crystal, symmetry, case, method, remark, result
amorphous C41Te21Se38, -, -, ML-r2SCAN+rVV10, a learned potential made the glass, formation energy 0.01 eV/atom
amorphous Ge32Si15Sb53, -, -, an ML model of a learned potential, -, density 5.20 g cm⁻³
tetragonal CrCoMg14O16, P4/mmm, -, ML-r2SCAN+rVV10, -, bulk modulus B 173 GPa
"Fm-3m K2SnCl6(110) on P-6m2 InSe(0001), fit 2", -, -, ML-r2SCAN+rVV10 with HSE06 band edges, -, barrier height for holes going from K2SnCl6 to InSe -2.82 eV
triclinic Ni9Ge5As6S5, P-1, -, ML-r²SCAN, -, bulk modulus B 112 GPa
triclinic C12H8CdI2N2, P-1, -, ML-r2SCAN+rVV10, -, bulk modulus B 12.7 GPa
Mg8Sn4BiSb3, P4mm, -, ML-r²SCAN, -, resistivity ρ at 300 K 35.9 micro-ohm cm
SrO-terminated cubic perovskite-structured SrTiO3 (001)/Al3Sc (111) interface, -, -, ML-r2SCAN+rVV10 with HSE06 band edges, -, barrier height Φ_Bn 0.16 eV
rhombohedral Cd8VHf4Ba3, R3m, -, ML-r²SCAN, -, plasma frequency 2.26 eV
triclinic Cu5In5La4Sr6, P-1, "neutral missing copper atom (v(Cu)), Cu-rich conditions", ML-r²SCAN, -, defect formation enthalpy ΔH_f 0.33 eV
orthorhombic SnZn2Ca2, Cmmm, -, ML-r²SCAN, -, plasma frequency 5.33 eV
Sn, I41/amd, dilute As solute, ML-r²SCAN, -, solution energy E_sol (elemental solute reference) 0.23 eV
tetragonal InZnTi6, P4/mmm, -, ML-r²SCAN, -, estimated band gap 0.00 eV
amorphous W56Ta44 oxide, -, -, ML-r2SCAN+rVV10, a learned potential made the glass, density 6.09 g cm⁻³
monoclinic Pd5Ni6Fe4In6Sc3, C2/m, -, ML-r²SCAN, -, plasma frequency 3.12 eV
amorphous As11Si39Te50, -, -, ML-r2SCAN with HSE06's shift, a learned potential made the glass; this method failed a lab check, estimated E_Tauc 1.09 eV
triclinic Ni15Ga2ZnMn6, P1, -, ML-r²SCAN, -, estimated band gap 0.00 eV
amorphous 50SnO2·50HfO2, -, -, ML-r2SCAN+rVV10, a learned potential made the glass, density 7.98 g cm⁻³
triclinic AlSmSF4, P-1, -, ML-r2SCAN+rVV10, -, hole effective mass 1.32 m0
monoclinic LaKP2S6 (012) surface, P21/c, -, ML-r²SCAN, -, valence band maximum below the vacuum level 5.96 eV
YGa/AlN (10-10) contact, -, -, ML-r2SCAN with HSE06 band edges, this method failed a lab check, barrier height Φ_Bn 2.43 eV
Ba4SnO6, R-3c, "(12-32) surface, from the bulk band edges", ML-r²SCAN, -, valence band maximum below the vacuum level 3.50 eV
orthorhombic Cu3BaSi, Amm2, -, ML-r²SCAN, -, plasma frequency 3.70 eV
monoclinic NiMo2O12As2, Cc, -, ML-r²SCAN, -, low-frequency dielectric constant 10.3